AgAu3Y4O8 [No. 2] by ML-G0W0 with spin-orbit coupling => estimated band gap 3.50 eV
Zr5Sc2ZnPtAu2O17 [No. 14] by ML-HSE06 hybrid DFT => estimated band gap 2.84 eV